Machine-learning estimates, not calculations

According to estimated HSE06, a defect pair of a Si-on-N antisite defect and a Li interstitial defect in beta-silicon nitride has a complex binding energy ((Si(N)-Li(i))′′ from Si(N)′ + Li(i)′, positive = bound) of 0.56 eV.
According to surrogate HSE06, F on O's site next to interstitial Mn in rutile GeO2 (P42/mnm) has a complex binding energy ((F(O)-Mn(i))•••• from F(O)• + Mn(i)•••, positive = bound) of -0.99 eV.
According to surrogate HSE06, a defect pair of a Ca-on-In substitution and a F interstitial defect in bixbyite indium(III) oxide has a complex binding energy (neutral defects, positive = bound) of 0.84 eV.
According to ML-predicted HSE06, a defect pair of a C substitutional and a Be interstitial defect in diamond cubic silicon (Fd-3m) has a complex binding energy (n-type limit, E_F = E_c, positive = bound) of 0.54 eV.
At the surrogate HSE06 level, a defect pair of an Au substitutional and a Sb substitutional in diamond-cubic germanium (Fd-3m) shows a complex binding energy (neutral defects, positive = bound) of 1.08 eV.
At the ML-estimated HSE06 level, a defect pair of a C-on-Si antisite defect and a Co interstitial defect in 4H-silicon carbide (P6_3mc) shows a complex binding energy (neutral defects, positive = bound) of 1.37 eV.
At the ML-estimated HSE06 level, a defect pair of an Ag-on-Si substitution and a vacancy on the O sublattice in α-quartz silica (P3_221) shows a complex binding energy (neutral defects, positive = bound) of 5.7 eV.
At the ML-estimated HSE06 level, Y on Hf's site next to interstitial Be in HfSiO4 (I41/amd) shows a complex binding energy ((Y(Hf)-Be(i))• from Y(Hf)′ + Be(i)••, positive = bound) of 1.02 eV.
At the ML-HSE06 level, a defect pair of a Be-on-B substitution and a S-on-N substitution in h-boron nitride shows a complex binding energy (p-type limit, E_F = E_v, positive = bound) of 1.16 eV.
According to surrogate HSE06, a defect pair of a Li interstitial defect and a Li interstitial defect in monoclinic gallium(III) oxide has a complex binding energy (neutral defects, positive = bound) of -0.19 eV.
According to estimated HSE06, a defect pair of a Ga-on-Al substitution and a Sr-on-Al substitution in w-aluminum nitride has a complex binding energy ((Ga(Al)-Sr(Al))× from Ga(Al)× + Sr(Al)×, positive = bound) of 0.07 eV.
At the ML-estimated HSE06 level, a defect pair of a Mo-on-Hf substitution and a Se-on-O substitution in m-hafnia shows a complex binding energy ((Mo(Hf)-Se(O))′′′ from Mo(Hf)′′′ + Se(O)×, positive = bound) of 1.24 eV.
According to ML-HSE06, a defect pair of a Cl-on-O substitution and a N-on-O substitution in rutile tin dioxide has a complex binding energy (neutral defects, positive = bound) of 1.14 eV.
According to surrogate HSE06, a defect pair of a Nb-on-Ti substitution and a Si-on-O substitution in anatase (titanium dioxide) has a complex binding energy (neutral defects, positive = bound) of 0.78 eV.
At the estimated HSE06 level, a defect pair of a Mo-on-Ga substitution and a Si-on-Ga substitution in hexagonal gallium nitride shows a complex binding energy (neutral defects, positive = bound) of 0.17 eV.
At the surrogate HSE06 level, Br on O's site next to interstitial O in HfZrO4 (Pc) (an ordered alloy) shows a complex binding energy ((Br(O)-O(i))• from Br(O)• + O(i)×, positive = bound) of 0.38 eV.